Surrogate-model predictions

We ran ML-estimated HSE06 on the Al_C-Ti_Si complex in 4H-SiC and found that its E_B (neutral) is 0.6 eV. When a nearest-neighbor pair of a Cr atom at an interstitial site and a missing Hf atom in monoclinic HfO2 is calculated with ML-HSE06, the reaction energy gain for v_Hf(-4) + Cr_i(+2) → v_Hf–Cr_i(-2) is 4.64 eV.